Approximate values from a learned model for possibly hypothetical materials

ML-r2SCAN gives SiIr2O6 (#136) a G of 139 GPa. ML-r2SCAN+rVV10 gives BaGaSb (#63) a G of 23.3 GPa. ML-r2SCAN predicts that Ca4ZnSn2 (#166) has a G of 23.5 GPa. ML-r2SCAN predicts that Y4Bi3Se (#65) has a G of 39.2 GPa. ML-r2SCAN+rVV10 gives NaCaPO4 (Pnma) a G of 42.0 GPa. ML-r2SCAN predicts that Cu3Au2Zn8 (#65) has a G of 29.4 GPa. ML-r2SCAN+rVV10 gives Y12Si2Te17Au7 (#2) a G of 24.2 GPa. ML-r2SCAN gives NbPd4Al5 (#123) a G of 64 GPa. ML-r2SCAN gives Al8Ir3Rh3 (#41) a G of 97 GPa. ML-r2SCAN+U gives Bi2InCrO6 (P21/c) a G of 71 GPa. ML-r2SCAN predicts that Ga2IrTeO8 (Cmmm) has a G of 103 GPa. ML-r2SCAN gives Mg2Ag2Cd (Pm) a G of 25.7 GPa. ML-r2SCAN gives Sr3Cr4 (R-3) a G of 14.6 GPa. ML-r2SCAN predicts that CoNi5Pt6 (Cmmm) has a G of 101 GPa. ML-r2SCAN gives YRuO4 (#13) a G of 64 GPa. ML-r2SCAN predicts that Ba2GaCo2BiC4 (#166) has a G of 37.3 GPa.